AmMnBa3S6 (space group R-3c), (11-20)-oriented surface
functional: ML-r²SCAN+rVV10
work function: 2.9 eV

Te3YSb4O16 (space group P1)
functional: ML-r²SCAN+U
shear modulus: 30 GPa

film of CuPd(110) on MgAl2O4(001)
functional: ML-r²SCAN+rVV10 with HSE06 band edges
electron barrier: 3.6 eV

Be2Ga2Te2S3 (space group P-3m1)
functional: ML-r²SCAN+rVV10
formation energy: -0.7 eV/atom

RuS2 (space group Pa-3), As incorporated on the S sublattice, in the growth that favours it most
functional: ML-r²SCAN with HSE06 band edges
remark: further charges may be stable
formation energy with Fermi level in mid gap: 1.2 eV

Cd2MgS3 (space group Imm2), Sm incorporated on the Mg sublattice, in the growth that favours it most
functional: ML-r²SCAN with HSE06 band edges
remark: further charges may be stable
formation energy with Fermi level in mid gap: 0.6 eV

TaC/α-Ga2O3(0001) stack
functional: ML-r²SCAN with HSE06 band edges
remark: this method failed a lab check
electron barrier: 0.2 eV

ZrO2 (space group Pbcn), (011) surface
functional: an ML model of the study of adsorption in HSE06+D4 (starting from r²SCAN's structures)
adsorption energy of OH by HSE06+D4: 1.6 eV

ordered Hg0.25Zn0.75Se0.75S0.25 (space group R3m), (10-17)-oriented surface, from the bulk band edges
functional: ML-DFT-HSE06
ionization potential: 6.1 eV

RbHCl2 (space group R-3m)
functional: ML-DFT-r2SCAN
hole mass: 3 m_e

MgO(100)/BaB2Se6(001)
functional: ML-r²SCAN+rVV10 with HSE06 band edges
valence offset (film less substrate): -0.3 eV

WIr2O4 (space group Cm)
functional: ML-r²SCAN+U+rVV10
predicted band gap: 0.0 eV

N7O16Sb8PF48 (space group Immm)
functional: ML-DFT-r2SCAN
electron effective mass: 18 m_e

film of CuPd(110) on Na2O(110)
functional: ML-r²SCAN+rVV10 with HSE06 band edges
electron barrier: 1.2 eV

As2TeS2 (space group Cmc21), S and Te on each other's sites, charge: 0
functional: ML-r²SCAN+rVV10
energy to exchange two nearby atoms: 0.0 eV

amorphous Te0.82Al0.18O1.91
functional: ML-r²SCAN+rVV10
remark: a learned potential made the glass
formation energy: -1.4 eV/atom